Machine-learning estimates for known or invented materials

When monolayer PbI2 on NbN(100) is calculated with ML-r2SCAN+rVV10, the unrelaxed W_sep is 1.0 J/m2. We ran an ML model of a dielectric-dependent hybrid+SOC on NaSbO3/LaAl0.75Y0.25O3 on Ca0.5Pb0.5HfO3(001) (remark: this method failed a lab check) and found that its band offset CBM(LaAl₀.₇₅Y₀.₂₅O₃) − CBM(NaSbO₃) is 3.8 eV. We ran ML-DFT (r2SCAN) on the (11-3) surface of K2PdS8O26 [P-1] (from the bulk band edges) and found that its VBM depth below vacuum is 7.6 eV. We ran ML-r2SCAN+rVV10 on a (011̄2) slab of La₄Ir₂Te [R3̄m] and found that its E_vac − E_F is 2.8 eV. We ran ML-hybrid DFT (HSE06) on a (111) slab of Gd₂ZnO₄ [Cmce] (from the bulk band edges) and found that its VBM depth below vacuum is 5.6 eV. When Sr₆PtTi₅O₁₈ [P3m1] (for T = 300 K) is calculated with ML-DFT (r2SCAN), the isotope-pure lattice thermal conductivity (LTC) is 2.2 W/m·K. When a fluorine-on-tellurium substitution in SrGeTeO₆ [P312] is calculated with ML-hybrid DFT (HSE06) (remark: further charges may be stable), the donor level (1+/0) above E_v is 1.8 eV. When C₁₇H₁₃BrN₄O₂S [P1̄] is calculated with ML-r2SCAN+rVV10, the heat of formation is 0.0 eV atom⁻¹.